These calculated values have been blurred a little, so none is exact

We ran approximate hybrid DFT (HSE06) on a missing Ga atom neighboring In incorporated on the Ga sublattice in zinc blende gallium monoarsenide in F-43m, No. 216 (remark: In_Ga–v_Ga can rearrange into a lower defect) and found that its (2−/3−) charge transition level above the VBM is 1.58 eV.

We ran approximate hybrid DFT (HSE06) on C on O's site next to F on O's site in monoclinic HfO2 in P21/c (remark: at or just beyond a band edge in HSE06) and found that its (−/2−) charge transition level above the VBM is 5.65 eV.

We ran approximate hybrid DFT (HSE06) on a missing N atom neighboring Mn incorporated on the Ga sublattice in hexagonal gallium mononitride and found that its (0/−) charge transition level above the VBM is 2.97 eV.

When a missing O atom in monoclinic hafnium zirconate in Pc, No. 7 (ordered alloy) is calculated with approximate hybrid DFT (HSE06), the (0/−) charge transition level above the VBM is 4.75 eV.

We ran approximate hybrid DFT (HSE06) on an interstitial F atom neighboring Si on the C site in 4H-carborundum and found that its (3+/+) charge transition level above the VBM is 1.42 eV.

When Zr on Si's site next to a vacancy of Si in α-quartz SiO2 in P3221 is calculated with approximate hybrid DFT (HSE06) (remark: Zr_Si–v_Si(-2) can rearrange into a lower defect; Zr_Si–v_Si(-2) may not be converged; Zr_Si–v_Si(-4) can rearrange into a lower defect; Zr_Si–v_Si(-4) has rearranged away from the named sites; Zr_Si–v_Si(-4) may not be converged; Zr_Si–v_Si can rearrange into a lower defect), the (2−/4−) charge transition level above the VBM is 5.12 eV.

When N incorporated on the O sublattice neighboring Al incorporated on the La sublattice in hexagonal lanthanum sesquioxide is calculated with approximate hybrid DFT (HSE06) (remark: Al_La–N_O(+5) may not be converged), the (5+/4+) charge transition level above the VBM is 1.07 eV.

We ran approximate hybrid DFT (HSE06) on Ca incorporated on the Ga sublattice neighboring C incorporated on the O sublattice in β-gallium sesquioxide in C2/m, No. 12 (remark: the host may rearrange around C_O–Ca_Ga(+3); C_O–Ca_Ga(+3) may not be converged; the host may rearrange around C_O–Ca_Ga(+1)) and found that its (3+/+) charge transition level above the VBM is 2.89 eV.

When a missing B atom neighboring Si incorporated on the B sublattice in hexagonal boron nitride is calculated with approximate hybrid DFT (HSE06) (remark: Si_B–v_B(-3) may not be converged), the (2−/3−) charge transition level above the VBM is 5.4 eV.

We ran approximate hybrid DFT (HSE06) on a missing In atom neighboring F incorporated on the O sublattice in bixbyite diindium trioxide in Ia-3, No. 206 (remark: the host may rearrange around F_O–v_In(+2); the host may rearrange around F_O–v_In(+1)) and found that its (2+/+) charge transition level above the VBM is 0.63 eV.